Values estimated by a neural network for materials that may not exist:

- La3Ga3Si in Imm2: ML-DFT (r2SCAN) predicted band gap 0.00 eV
- BAl$_7$O$_{12}$(10-17) in R-3: ML-DFT (r2SCAN) ionization potential 6.66 eV
- Si-As-Ga glass (40 at.% As and 9 at.% Ga, balance Si): an ML model of a learned potential density 4.00 g/cm³
- YSb on InGaP2(001): ML-r²SCAN with HSE06 band edges (remark: this method failed a lab check) electron barrier 0.78 eV
- a-ZrO$_2$/crystalline Ti$_3$TaC$_4$ interface, with 2 O/nm² at the interface: ML-DFT (r2SCAN) (remark: a learned potential made the glass; this method failed a lab check) effective work function 4.00 eV
- aluminum zirconium hafnium silicon oxide glass (Zr/(Al+Zr+Hf+Si) = 0.24, Hf/(Al+Zr+Hf+Si) = 0.11, Si/(Al+Zr+Hf+Si) = 0.08): ML-DFT (r2SCAN) (remark: a learned potential made the glass) static dielectric constant 12.6
- cubic CdS (110)/cubic LaAlO$_3$ (110) junction: ML-r²SCAN+rVV10 (remark: this method failed a lab check) work of separation 0.90 J/m²
- amorphous Al53Si43Co4 oxynitride with 12% N: ML-r²SCAN with HSE06's shift (remark: a learned potential made the glass; this method failed a lab check) predicted Tauc gap 5.16 eV
- Rb2UO4 in Pnma, (100) surface, from the bulk band edges: ML-DFT (r2SCAN) ionization potential 4.18 eV
- Sb (0001)/SnS monolayer junction: ML-r²SCAN+rVV10 unrelaxed work of separation 0.35 J/m²
- amorphous SiO$_2$/HfO$_2$ with a mixed-oxide dipole layer (75% Ta, 25% La): ML-DFT (r2SCAN) (remark: a learned potential made the glass; this method failed a lab check; the HfO2 is largely crystalline) threshold shift -0.264 V
- GdBi$_2$O$_4$I(211) in P4/mmm, from the bulk band edges: ML-DFT (r2SCAN) ionization potential 5.75 eV
- CaNi$_8$HgO$_{10}$(2-1-13) in R3: ML-r²SCAN+U ionization potential 4.67 eV
- Sc$_2$O$_2$Te in P2/c, temperature: 300: ML-DFT (r2SCAN) mean lattice thermal conductivity with one isotope of each element at 300 K by the Boltzmann equation in r2SCAN 5.9 W/(m K)
- PtTe/HfSe$_2$ monolayer junction: ML-r²SCAN+rVV10 unrelaxed work of separation 0.29 J/m²
- Ti-Zr-B-Si glass (30 at.% Zr, 15 at.% B and 11 at.% Si, balance Ti): ML-DFT (r2SCAN) (remark: a learned potential made the glass; the modulus is about 15% above a fully relaxed glass's) Young's modulus 116 GPa